- hexagonal TaB2 (10-12) contact to trigonal MgI2 (0001): ML-r2SCAN+rVV10 with HSE06 band edges (remark: this method failed a lab check) electron barrier 0.6 eV
- monoclinic Ta2Se3 (10-1) contact to hexagonal MoS2 (0001), fit 2: ML-r2SCAN+rVV10 with HSE06 band edges (remark: this method failed a lab check) electron barrier 0.6 eV
- P63/mcm Sc5Si3(10-10) on Pm-3m BaZrO3(110): ML-r2SCAN+rVV10 with HSE06 band edges (remark: this method failed a lab check) electron barrier 0.3 eV
- hexagonal V2AlC (0001) contact to tetragonal WO3 (001): ML-r2SCAN+rVV10 with HSE06 band edges (remark: this method failed a lab check) electron barrier -0.9 eV